Output of a DFT surrogate for materials that may not exist.

Formula  Symmetry  Case  Theory  Remark  Result
La₃AgGeTe₇  P31m  -  ML-r2SCAN+rVV10  without LO-TO splitting  ω_max(Γ) 215 cm-1
monoclinic ZrO₂(111) on top of V₂O₅(001)  -  -  ML-r2SCAN+rVV10  this method failed a lab check  work of separation W_sep 0.44 J m⁻²
Ga₂SbS₄  P4/nnc  -  ML-DFT-r2SCAN  -  mean κ_lat at room temperature with no phonon–isotope scattering (r2SCAN phonon BTE) 3.8 W/(m K)
Sr₂Ru₂C₂O₁₁  Pm  -  ML-r2SCAN and HSE06  -  static relative permittivity 13.1
Al  P6₃/mmc  isolated Ti impurity  ML-DFT-r2SCAN  -  E_sol relative to the pure solute element -1.07 eV
Ta₅B₆  Cmmm  -  ML-DFT-r2SCAN  without LO-TO splitting  ω_max(Γ) 775 cm-1
NaLuF4  I41/a  -  ML-DFT-r2SCAN  without LO-TO splitting  ω_max(Γ) 456 cm-1
N6S5  C2/c  interstitial Au  an ML model of the study of a defect (r2SCAN+rVV10, against HSE06's band edges)  further charges may be stable  mid-gap defect formation energy in the most favourable chemical-potential limit 1.30 eV
Hf₃Pd₃Ag₂  P6₃/mcm  (10-10) surface plane  ML-DFT-r2SCAN  -  workfunction 4.31 eV
Cu(111) on TeO₂(100)  -  -  ML-r2SCAN+rVV10 with HSE06 band edges  -  φBn 1.73 eV
C₇Cl₄O₃S  P2₁/c  -  ML-r2SCAN+rVV10  -  conduction-band effective mass 5.4 m_e
α-Cr  -  isolated Fe impurity  ML-DFT-r2SCAN  -  E_sol relative to the pure solute element 0.59 eV